Estimates for ideal, clean interfaces

At the ML-estimated r²SCAN+rVV10 level, tetragonal BaNb4O6(001) grown on rhombohedral PdCoO2(0001) shows a work of separation W_sep of 3.24 J m⁻².

At the ML-estimated r²SCAN+rVV10 level, 3C-Ag(110) grown on hexagonal NbN(10-10) shows a work of separation W_sep of 1.61 J m⁻².

According to ML-estimated r²SCAN+rVV10, I4/mmm Gd2BiO2(103) on Fm-3m NbC(100) has a work of separation W_sep of 1.48 J m⁻².

According to ML-estimated r²SCAN+rVV10, cubic Si(100) grown on orthorhombic OsP2(101) has a work of separation W_sep of 2.55 J m⁻².

At the ML-estimated r²SCAN+rVV10 level, tetragonal MoO2(001) grown on tetragonal Nb5Se4(100) shows a work of separation W_sep of 0.84 J m⁻².

At the ML-estimated r²SCAN+rVV10 level, Fm-3m Ir(100) on P4/mmm MnAl(201) shows a work of separation W_sep of 5.37 J m⁻².

According to ML-estimated r²SCAN+rVV10, monoclinic Pd5B2(201) grown on cubic TmAu(111) has a work of separation W_sep of 3.28 J m⁻².

According to ML-estimated r²SCAN+rVV10, α-CaF2(111) grown on rhombohedral NaHoS2(0001) has a work of separation W_sep of 0.49 J m⁻².

At the ML-estimated r²SCAN+rVV10 level, L12 Ni3Si(100) grown on cubic C(110) (remark: this method failed a lab check: work of separation) shows a work of separation W_sep of 5.1 J m⁻².

According to ML-estimated r²SCAN+rVV10, Au(001) deposited on TiSi2(111) (C49 structure) (remark: this method has passed no lab check, and failed one on pairs that react) has a work of separation W_sep of 2.25 J m⁻².

At the ML-estimated r²SCAN+rVV10 level, hexagonal NbSe2(0001) grown on full-Heusler Co2MnSn(100) shows a work of separation W_sep of 2.11 J m⁻².

At the ML-estimated r²SCAN+rVV10 level, cubic PbTiO3(100) grown on tetragonal CaHCl(001) shows a work of separation W_sep of 0.63 J m⁻².

At the ML-estimated r²SCAN+rVV10 level, hexagonal Zn(0001) grown on cubic MgAu(100) shows a work of separation W_sep of 1.79 J m⁻².

According to ML-estimated r²SCAN+rVV10, trigonal TiTe2(0001) grown on body-centered cubic Li(110) has a work of separation W_sep of 1.52 J m⁻².

According to ML-estimated r²SCAN+rVV10, tetragonal BaCu2O2(001) grown on monoclinic Al2O3(100) has a work of separation W_sep of 0.93 J m⁻².

According to ML-estimated r²SCAN+rVV10, tetragonal SnF4(001) grown on tetragonal CdSiAs2(101) has a work of separation W_sep of 0.36 J m⁻².